The following values are all machine-learning estimates of the named functional's results, rather than calculations or measurements. Some random noise has been added.

If you need the interfacial segregation energy (energy at the preferred interface site, taking the semiconductor interior as zero) for an extra zinc atom between lattice sites at the interface of TaMoN (relaxed from COD 1525430) on SiGe (110) (remark: an idealized interface), surrogate r2SCAN gives about -1.80 eV.
In this work, the segregation energy (energy change on moving the dopant from inside the semiconductor to its most stable interface site) for the SrSi/Si (110) interface with the zinc interstitial (remark: an idealized interface) at the surrogate r2SCAN level is about -2.7 eV.
Surrogate r2SCAN | titanium at an interstitial site at the plane of contact between Al and Si (110) (remark: an idealized interface) | segregation energy (final minus initial energy as the dopant leaves the semiconductor interior for the best interface site) | -2.31 eV
With exchange and correlation described by surrogate r2SCAN, the interface segregation energy (referenced to the dopant inside the semiconductor, negative if the best interface site attracts it) for a single molybdenum interstitial at the interface of SiGe (100) with an overlayer of Eu (remark: an idealized interface) is -2.77 eV.
For an interface between NbIr (relaxed from COD 2310164) and SiGe (100) containing a single lithium interstitial (remark: an idealized interface), surrogate r2SCAN gives the segregation energy (minimum dopant energy over interface sites minus its energy within the semiconductor) as -1.3 eV.
Using surrogate r2SCAN, we find that the dopant segregation energy (best interface site relative to the semiconductor interior, negative if the interface is preferred) for an interface between V and Si (110) containing one chlorine atom in an interstitial position (remark: an idealized interface) is -3.2 eV.
Estimated interface segregation energy (lowest-energy interface site minus semiconductor bulk site) for a single titanium interstitial at the interface that SiGe (100) forms with a-Al0.9Mg0.1O1.45 (remark: an idealized interface; a learned potential made the glass) (surrogate r2SCAN): -2.33 eV.
The dopant segregation energy obtained with surrogate r2SCAN for the nitrogen interstitial sitting between the In film and the SiGe (100) surface (remark: an idealized interface) is -2.0 eV.
System: the boron interstitial at the plane of contact between YGa6 and Si (100) (remark: an idealized interface); functional: surrogate r2SCAN; best-site segregation energy: about -3.8 eV.
When nitrogen at an interstitial site at the Cd/SiGe (110) interface (remark: an idealized interface) is treated with surrogate r2SCAN, the segregation energy (negative when the best interface site is more stable than a site inside the semiconductor) is about -1.7 eV.
What does surrogate r2SCAN give for the dopant segregation energy (positive if the dopant prefers the semiconductor interior to every interface site) of the antimony-on-Si substitution at the interface between Zr3Cu4Si2 and Si (110) (remark: an idealized interface)? -0.72 eV.
For a system consisting of the Cu/Ge (110) heterointerface hosting an interstitial manganese atom (remark: an idealized interface), the surrogate r2SCAN best-site segregation energy is about -2.1 eV.
Surrogate r2SCAN interfacial segregation energy for a-SiO1.22N0.52 on SiGe (100) with substitutional indium on the Si site at the interface (remark: an idealized interface; a learned potential made the glass): -0.5 eV.
For the titanium interstitial located at the Si (100)/ScNiSi (relaxed from COD 1523283) boundary (remark: an idealized interface), the minimum segregation energy (interface minus semiconductor interior, at the most favourable site) at the surrogate r2SCAN level of theory is -1.3 eV.
Applied to an extra titanium atom between lattice sites at the TaPd3 (relaxed from COD 1523443)/Ge (100) interface (remark: an idealized interface), surrogate r2SCAN gives the segregation energy (minimum dopant energy over interface sites minus its energy within the semiconductor) as -1.62 eV.
At the surrogate r2SCAN level, the segregation energy (best interface site versus semiconductor bulk, negative values favour pile-up) for a substitutional antimony atom sitting between the a-SiO1.22N0.52 film and the Si (100) surface (remark: an idealized interface; a learned potential made the glass) is -0.4 eV.
Next is gallium at a site normally held by Ge in the interfacial region of TaSi2/Ge (110) (remark: an idealized interface), where surrogate r2SCAN puts the bulk-to-interface transfer energy (dopant energy at the best interface site minus that in the semiconductor) at about -0.4 eV.
Based on surrogate r2SCAN, the energy of segregation (dopant at the optimal interface site minus dopant in the semiconductor) for tantalum at an interstitial site at the boundary between Si (100) and a film of a-Al2Ti2O7 (remark: an idealized interface; a learned potential made the glass) is estimated at -0.1 eV.
